Wherever a method is named below, the value is a machine-learned estimate of what it would give, not a calculation or measurement. Some random noise has been added.

Within estimated HSE06, the binding energy (cost of moving the two defects far apart, all species neutral) for substitutional Te on the O site in the first coordination shell of a vacancy on the Sr sublattice in tetragonal SrTiO3 comes to 3.21 eV.
For the binding energy (energy released when two neutral defects form a neutral pair) for a pair of adjacent defects in silicon comprising interstitial Pt and the S_Si substitutional defect, the estimated HSE06 value is about 1.4 eV.
If you need the incremental interstitial binding energy for a vacant site bordered by three Se in substitutional positions in germanium with the Au_i defect attached (remark: all defects neutral), estimated HSE06 gives 2.3 eV.
We report the estimated r2SCAN interfacial segregation energy for the Bi-on-Si substitution sitting between the ScPt3 film and the Si(111) surface (remark: an idealized interface) as about -1.3 eV.
[estimated HSE06] The binding energy (neutral pair relative to its separate neutral parts, positive if bound) for one Sc atom in an interstitial position next to S occupying one O site in SnO2 (P42/mnm) is 0.3 eV.
We report the estimated r2SCAN solute segregation energy (energy with the dopant at its preferred interface site less that with it in the semiconductor) for P on a host lattice site at the interface that Ge(110) forms with Os (hcp) (remark: an idealized interface) as about -1.5 eV.
Method: estimated HSE06; property: defect-pair binding energy; structure: interstitial Zr adjacent to Y substituting for Ge in Ge (Fd-3m) (remark: all defects neutral); value: 1.98 eV.
The estimated r2SCAN+rVV10 prediction for the relaxed work of separation (impurity left on the energetically preferred surface) of the Ir(111)-on-rhenium diboride-type ReB2(10-10) interface carrying 0.64 ML of S (remark: this method has passed no lab check, and failed one on pairs that react) is 1.9 J/m².
